A fitted model's guesses for known or invented materials:

Formula  Space group  System  Functional  Remark  Result
rhombohedral bismuth (Bi)  R-3m, No. 166  isolated Ba solute atom  ML-r2SCAN+rVV10  -  solution energy relative to the elemental solute -1.31 eV
triclinic CaGe2O5  P-1, No. 2  lanthanum replacing calcium (La_Ca), optimal growth conditions for forming the defect  ML-r2SCAN with HSE06 band edges  further charges may be stable  formation energy for E_F in the middle of the band gap -0.54 eV
CuPd (110)/Y2Si2O7 (110) (thortveitite type)  -  -  ML-r2SCAN+rVV10 with HSE06 band edges  -  n-type Schottky barrier height 2.90 eV
monoclinic zinc diarsenide  -  oxygen replacing arsenic (O_As)  ML-hybrid DFT (HSE06)  further charges may be stable  (0/-) acceptor level above the valence band 0.38 eV
melt-quenched amorphous Ta0.41Al0.4Hf0.16Si0.03Ox  -  -  ML-DFT (r2SCAN)  a learned potential made the glass  static relative permittivity 13.4
orthorhombic TlCrO4  Pnma, No. 62  (Cr_Tl + Tl_Cr) defect complex, charge: 0  ML-DFT (r2SCAN)  -  site-exchange energy for two neighboring atoms 3.69 eV
triclinic PtScF6  P-1, No. 2  -  ML-hybrid DFT (HSE06)  -  estimated electronic band gap 3.14 eV
YC2 on β-Ga2O3 (-201)  -  -  ML-r2SCAN with HSE06 band edges  this method failed a lab check  n-type Schottky barrier height -0.20 eV